Estimates for ideal, clean interfaces

Formula & Functional & Remark & Work of separation [J/m²] \\
\hline
cubic BaSnO$_{3}$(100)/orthorhombic BiInO$_{3}$(010) & ML-predicted r2SCAN+rVV10 & - & 1.43 \\
fcc Al(111)/cubic ZnAl$_{2}$O$_{4}$(111) & ML-predicted r2SCAN+rVV10 & this method failed a lab check: work of separation & 2.49 \\
P6/mmm SrPd5(0001) on P2/c InTaO4(010) & ML-predicted r2SCAN+rVV10 & this method failed a lab check: work of separation & 1.62 \\
P21/m Ir4Si5(001) on P63mc CdBr2(0001) [4H polytype] & ML-predicted r2SCAN+rVV10 & this method failed a lab check: work of separation & 0.25 \\
fcc Al(100)/tetragonal CdSnP$_{2}$(100) & ML-predicted r2SCAN+rVV10 & this method failed a lab check: work of separation & 1.23 \\
L12 VRh$_{3}$(100)/tetragonal BiOI(001) & ML-predicted r2SCAN+rVV10 & this method failed a lab check: work of separation & 0.97 \\
marcasite-type CuSe$_{2}$(101)/bcc K(110) & ML-predicted r2SCAN+rVV10 & - & 1.42 \\
Ibam V6Si5(011) on Pm-3m TiRu(110) & ML-predicted r2SCAN+rVV10 & - & 3.99 \\
La(111) bonded to B-ended ScB$_{2}$(11$\bar{2}$1) (aluminium diboride structure) & ML-predicted r2SCAN+rVV10 & this method has passed no lab check, and failed one on pairs that react & 3.59 \\
cubic ScB$_{12}$(110)/rhombohedral LaAlO$_{3}$(10$\bar{1}$4) & ML-predicted r2SCAN+rVV10 & this method failed a lab check: work of separation & 2.47 \\
A15 Cr$_{3}$Si(100)/tetragonal PdHg(101) & ML-predicted r2SCAN+rVV10 & - & 2.77 \\
trigonal PtSe$_{2}$(0001)/monoclinic Ta$_{2}$Se$_{3}$(10$\bar{1}$) & ML-predicted r2SCAN+rVV10 & - & 0.36 \\
trigonal Ta$_{2}$C(0001)/cubic GaN(111)A & ML-predicted r2SCAN+rVV10 & this method failed a lab check: work of separation & 5.3 \\
orthorhombic Zr$_{3}$AlN(001)/C40 TaGe$_{2}$(0001) & ML-predicted r2SCAN+rVV10 & - & 3.29 \\
cubic V$_{3}$Si(110)/trigonal ZrSe$_{2}$(0001) & ML-predicted r2SCAN+rVV10 & this method failed a lab check: work of separation & 2.31 \\
cubic LaPt$_{2}$(110)/cubic LaZn(100) & ML-predicted r2SCAN+rVV10 & - & 2.89 \\